A dilute Ga dopant in hexagonal lanthanum (La) in P63/mmc was studied in ML-DFT-r2SCAN, where its heat of solution from its element equals -0.91 eV.

Pnma Cs2S(100) on C2/c Y2MoO6(100) was studied in ML-r²SCAN+rVV10 (remark: this method failed a lab check), where its work of separation equals 0.64 J/m².

Within ML-DFT-r2SCAN, amorphous Ni72Zr23Ta5 (remark: a learned potential made the glass) is found to have a formation energy of -0.28 eV/atom.

Within ML-DFT-HSE06, monoclinic Rb3BS3 in P21/c is found to have an estimated band gap of 3.69 eV.

The In–V antisite pair in cubic In2V3C in P4132 (charge: 0) was studied in ML-DFT-r2SCAN, where its energy to exchange two nearby atoms equals 2.57 eV.

the (010) orthorhombic TaZrSe surface in Immm was studied in ML-r²SCAN+rVV10, where its surface energy equals 0.63 J/m2.

Within ML-DFT-PBEsol, Sc5S4 in I4/m is found to have an energy of formation of -1.71 eV/atom.

Within ML-DFT-r2SCAN, tetragonal WTaNa5S8 in P-4 (temperature: 300) is found to have a mean lattice thermal conductivity with one isotope of each element at 300 K by the Boltzmann equation in r2SCAN of 0.47 W/(m K).

orthorhombic In2PdY5 in Pbam was studied in ML-DFT-r2SCAN, where its bulk modulus equals 60 GPa.

Within an ML model of a dielectric-dependent hybrid + spin-orbit coupling, BiScO3/BaSnO3 on BaSn0.5Ge0.5O3(001) (remark: this method failed a lab check) is found to have a hole barrier from the first layer into the second of 1.38 eV.

Within an ML model of the study of adsorption in HSE06+D4 (starting from r²SCAN+rVV10's structures), the (100) cubic Zr3Zn surface in Pm-3m is found to have an adsorption energy of CO by HSE06+D4 of -3.88 eV.

the Zr3Si2/6H-SiC(0001) interface was studied in ML-r²SCAN with HSE06 band edges (remark: this method failed a lab check), where its electron barrier equals 0.75 eV.

Within ML-r²SCAN with HSE06 band edges, Rh(S) in zinc-blende magnesium sulfide (remark: further charges may be stable) is found to have a transition level above valence band (0/-1) of 2.81 eV.

Within ML-DFT-r2SCAN, CsCaSr2Mg7Al9N16 in P1 is found to have an electronic permittivity by r2SCAN of 4.70.

monoclinic C18H16 in P21/c was studied in ML-r²SCAN+rVV10, where its hole mass equals 5.4 m_e.

Within ML-r²SCAN+rVV10, bilayer LaSe3 (remark: this method failed a lab check) is found to have a work of separation of 0.343 J/m².

Within ML-DFT-HSE06, Si(N) in trigonal ordered In0.25Ga0.75N in P3m1 (remark: further charges may be stable) is found to have a transition level above valence band (+1/0) of 1.07 eV.

Within ML-DFT-r2SCAN, triclinic V7BiSr12O32 in P1 (remark: without LO-TO splitting) is found to have a top optical phonon of 910 cm-1.

Within ML-DFT-r2SCAN, an amorphous SiO2/HfO2 stack with an oxide layer whose cations are 75% scandium and 25% barium (remark: a learned potential made the glass; this method failed a lab check; the HfO2 is largely crystalline) is found to have a threshold shift of -0.560 V.

Within ML-HSE06 + spin-orbit coupling, the GeSn (6.25% Sn)/SiGe (34.375% Ge) heterojunction on a (001) Si0.5Ge0.5 substrate (remark: this method failed a lab check) is found to have a hole barrier from the first layer into the second of 0.76 eV.

C(As) in hexagonal Ga2CaAs2 in P63/mmc was studied in ML-DD-RSH-CAM (remark: further charges may be stable), where its transition level above valence band (0/-1) equals 0.00 eV.

N(O) in monoclinic gallium(III) oxide (Ga2O3) in C2/m was studied in ML-PBE0 (remark: further charges may be stable), where its transition level above valence band (0/-1) equals 3.43 eV.

Within ML-r²SCAN+rVV10, amorphous Hf0.73Ga0.11Si0.1W0.06Ox (remark: a learned potential made the glass) is found to have a density of 8.04 g/cm³.

Within ML-r²SCAN+rVV10, a bilayer of SiP2Se6 (remark: this method failed a lab check) is found to have a work of separation of 0.267 J/m².

Within ML-DFT-r2SCAN, K3Tl6V3Ni6Se16O8 in P1 is found to have a mean electron mass of 3.2 m_e.

Sr4TeSeCl2 in P2/m was studied in ML-r²SCAN+rVV10, where its energy of formation equals -2.19 eV/atom.

Within ML-DFT-r2SCAN, KCl in P63mc is found to have an electronic permittivity by r2SCAN of 2.21.

the Ir(100)–monolayer GaS interface was studied in ML-r²SCAN+rVV10 with HSE06 band edges (remark: this method failed a lab check), where its electron barrier equals 1.04 eV.

Rb2HfF6 in P-3m1 was studied in ML-DFT-r2SCAN, where its mean lattice thermal conductivity with one isotope of each element at 300 K by the Boltzmann equation in r2SCAN equals 0.86 W/(m K).

rhombohedral Fe2Rh12As7 in R-3 was studied in ML-DFT-r2SCAN, where its estimated band gap equals 0.00 eV.

Within ML-r²SCAN+rVV10 with HSE06 band edges, a pyrite-type PdSb2(111) contact to rhombohedral Ag3AsSe3(11-20) (remark: this method failed a lab check) is found to have an electron barrier of 1.01 eV.

Within ML-DFT-r2SCAN, neutral V(Ge) in monoclinic Bi2Ge2O7 in C2/m (Ge-rich) is found to have a defect formation energy of 7.56 eV.